Machine-learning estimates, not calculations

- ZrPtGe(100)/body-centered cubic W(110) stack: ML-estimated r2SCAN+rVV10 interfacial work of separation 3.9 J/m²